Properties predicted by machine learning (not first-principles results).

| compound | space group | system | method | remark | result |
|---|---|---|---|---|---|
| orthorhombic Nb4Zn3Ni6Mo5Au2 | Pmma | - | ML-r²SCAN+rVV10 | - | formation energy per atom -0.18 eV atom⁻¹ |
| amorphous Si60P40 oxide | - | - | ML-r²SCAN | a learned potential made the glass | static relative permittivity 4.26 |
| hexagonal Sc3AsSe6 | P63/mcm | - | ML-HSE06 | - | optical permittivity ε_opt 10.2 |
| orthorhombic CaMg2Sn3As3 | Cmcm | - | ML-r²SCAN | - | modulus of rigidity (G) 24.3 GPa |
| orthorhombic HfZr3Ir2Pt10 | Pbam | - | ML-PBEsol | - | electrical resistivity at 300 K 19.5 μΩ-cm |
| MgS0.4375Se0.5625/Al0.8125Ga0.1875As on GaAs(110) | - | - | ML-HSE06 + SOC | this method failed a lab check | valence band offset ΔE_v (positive if lower in Al0.8125Ga0.1875As) -1.79 eV |
| amorphous B88P12 oxide | - | - | ML-r²SCAN with HSE06's shift | a learned potential made the glass; this method failed a lab check | estimated Tauc-plot optical bandgap 7.85 eV |
| monoclinic Ga4Ge2O8(OH)F3 | Pc | (111) facet, from the bulk band edges | ML-r²SCAN | - | ionization potential 8.73 eV |
| triclinic Li7YZn12GaCo15 | P1 | - | ML-r²SCAN | - | estimated band gap 0.00 eV |
| cubic Lu2MnS4 | Fd-3m | - | ML-r²SCAN+rVV10 | - | formation energy per atom -2.00 eV atom⁻¹ |
| monoclinic TaON | C2/m | tungsten at the tantalum position (W_Ta) | ML-HSE06 | further charges may be stable | E(0/+1) - E_VBM 2.81 eV |
| YSi3Ni5Au | Pm-3m | - | ML-r²SCAN | - | electrical resistivity at 300 K 27.1 μΩ-cm |